Estimated by a model fitted to DFT

monoclinic ZrO2, La at a site normally held by Zr next to a vacant Zr site | ML-HSE06 | binding energy of the pair in charge state -3 0.65 eV
rock-salt MgO, Ga_O-Li_i pair | ML-predicted HSE06 | binding energy (positive if they attract) (Ga_O(-1) + Li_i(+1) → Ga_O–Li_i(0)) 0.82 eV
2H-WSe2 in P63/mmc, substitutional I on the Se site in the first coordination shell of Ti at a site normally held by W | ML-HSE06 | binding energy (positive if they attract) (Fermi level at the conduction band's bottom) 1.08 eV
monoclinic HfO2, C_O-W_Hf pair | ML-estimated HSE06 | binding energy evaluated at the host's own trapped hole's level -2.31 eV
germanium, nearest-neighbor pair of interstitial N and interstitial Cr | ML-estimated HSE06 | binding energy, neutral complex from neutral partners 1.72 eV
HfSiO4 in I41/amd, Ta on the Si site next to substitutional Zn on the Si sublattice | surrogate HSE06 | binding energy (positive if they attract) (Ta_Si(+1) + Zn_Si(+1) → Ta_Si–Zn_Si(+2)) 0.01 eV
4H-SiC, Cr occupying one Si site and Mg on the Si sublattice side by side | surrogate HSE06 | binding energy for Cr_Si(0) + Mg_Si(0) → Cr_Si–Mg_Si(0) 0.82 eV
zinc-blende GaAs, single B atom replacing Ga with substitutional Mo on the Ga site as its nearest neighbour | ML-HSE06 | fixed-charge binding energy for B_Ga(0) + Mo_Ga(0) → B_Ga–Mo_Ga(0) 0.07 eV
α-Al2O3, substitutional Li on the Al sublattice beside a Hf atom occupying an Al site | ML-HSE06 | fixed-charge binding energy for Hf_Al(+1) + Li_Al(0) → Hf_Al–Li_Al(+1) 0.62 eV
β-Ga2O3, nearest-neighbour configuration of the Co_i defect and one N atom in place of a host O atom | ML-predicted HSE06 | binding energy for N_O(+1) + Co_i(+2) → N_O–Co_i(+3) -0.46 eV
wurtzite ZnO in P63mc, phosphorus in place of one zinc atom next to an extra, interstitial lithium atom | ML-estimated HSE06 | binding energy in the neutral charge state -0.33 eV
wurtzite AlN, P at a site normally held by Al immediately neighbouring the Zr_Al substitutional defect | ML-predicted HSE06 | binding energy (positive if they attract) (P_Al(-1) + Zr_Al(0) → P_Al–Zr_Al(-1)) 1.77 eV
hexagonal GaN, complex of one Ag atom in place of a host Ga atom and Cd occupying one Ga site at nearest-neighbour separation | ML-estimated HSE06 | stabilization energy of the pair in Ag_Ga(-2) + Cd_Ga(-1) → Ag_Ga–Cd_Ga(-3) -0.92 eV
CaF2 in Fm-3m, first-neighbour pair formed by Ga at a site normally held by Ca and one Sb atom in place of a host Ca atom | ML-estimated HSE06 | pair binding energy at total charge -2 0.65 eV
bixbyite In2O3, single Ba atom replacing In paired with the N interstitial at nearest-neighbour distance | surrogate HSE06 | neutral binding energy 2 eV
hexagonal La2O3, Cl on O's site next to interstitial O | ML-HSE06 | binding energy (positive if they attract) (Cl_O(+1) + O_i(0) → Cl_O–O_i(+1)) 0.15 eV
zinc-blende ZnS, complex of Mg on the Zn site and Si substituting for S | surrogate HSE06 | binding energy (positive if they attract) (Fermi level at mid-gap) 0.1 eV
alpha-quartz SiO2 in P3221, nearest-neighbor pair of a K_i interstitial and a Sc atom occupying a Si site | ML-estimated HSE06 | binding energy (positive if they attract) (Sc_Si(-1) + K_i(-1) → Sc_Si–K_i(-2)) -0.11 eV
β-Si3N4, nearest-neighbour configuration of a single Nb atom replacing Si and the C_N substitutional defect | surrogate HSE06 | pair binding energy (C_N(0) + Nb_Si(+1) → C_N–Nb_Si(+1)) -0.11 eV
diamond cubic Si in Fd-3m, Pd at a Si site next to a Cl atom at an interstitial site | estimated HSE06 | complex binding energy with E_F at the valence band's top 0.57 eV
Hf0.5Zr0.5O2 in hafnia's polar orthorhombic form, with Hf and Zr in alternate (001) planes, Sc_Hf-Y_Hf pair | estimated HSE06 | charge-neutral pair binding energy 0.9 eV
zinc-blende BAs, In on the B sublattice and Be at a site normally held by B side by side | ML-HSE06 | binding energy of the -1 complex 0.01 eV
rhombohedral LaAlO3, Na occupying one La site adjacent to S at a site normally held by O | ML-predicted HSE06 | reaction energy gain for Na_La(-2) + S_O(+4) → Na_La–S_O(+2) 2.28 eV
crystalline InGaZnO4, with Ga and Zn ordered in rows, Al on the Zn sublattice and a single Zr atom replacing In side by side | ML-HSE06 | binding energy, neutral complex from neutral partners -0.21 eV